- a-B51C39H10 (at.%, mass density 2.924 g cm⁻³): ML-r2SCAN+rVV10 (remark: a learned potential made the glass) Young's modulus 543 GPa
- a-(La2O3)0.301(Bi2O3)0.169(SiO2)0.294(HfO2)0.235: ML-r2SCAN+rVV10 (remark: a learned potential made the glass) Young's modulus 73 GPa